# Estimates from a network trained on simulations for materials that may not exist

compound & space group & theory & remark & result \\
\hline
lead metastannate/silver niobate (substrate: SrTiO3(001)) & - & an ML model of a dielectric-dependent hybrid+SOC & this method failed a lab check & ΔE_c (second layer relative to the first layer) -0.7 eV \\
Ca7V9O16 & P-1, no. 2 & ML-hybrid DFT (HSE06) & - & predicted band gap 2.8 eV \\
non-crystalline La0.45Bi0.37Hf0.18O1.59 & - & ML-r2SCAN+rVV10 & a learned potential made the glass & tensile modulus 66 GPa \\
Ca4GeB4N & P6_3/mmc, no. 194 & ML-DFT (r2SCAN) & - & room-temperature resistivity 49 μΩ·cm \\
calcium stannate/BaTi0.75Ge0.25O3 (substrate: SrTiO3(001)) & - & an ML model of a dielectric-dependent hybrid+SOC & this method failed a lab check & ΔE_v (first layer relative to the second layer) -1.0 eV \\
non-crystalline Si0.4Hf0.31Nb0.29O2.145 & - & ML-r2SCAN+rVV10 & a learned potential made the glass & tensile modulus 76 GPa \\
hexagonal carbon (0001)/hexagonal molybdenum disulfide (0001) junction & - & ML-r2SCAN+rVV10 & this method failed a lab check & W_sep 0.3 J m-2 \\
amorphous Si52Al22Zr14Y12 oxide & - & ML-r2SCAN+rVV10 & a learned potential made the glass & tensile modulus 88 GPa \\
Sr3BiN (110) on a zinc telluride (110) substrate, lattice match 2 & - & ML-r2SCAN+rVV10 with HSE06 band edges & - & ΔE_v (film relative to the substrate) 1.7 eV \\
Rb7Se5O2 & Immm, no. 71 & ML-hybrid DFT (HSE06) & - & electronic contribution to the dielectric constant 3.2 \\
SbBO3 & R-3c & ML-r2SCAN, quasi-harmonic to first order & - & direction-averaged linear expansion coefficient α_L(300 K) computed with the r2SCAN functional 8 ppm/°C \\
P21/c GeS2(001) on I-42m Cu2HgSiTe4(110) & - & ML-r2SCAN+rVV10 with HSE06 band edges & - & ΔE_v (film relative to the substrate) -2.1 eV \\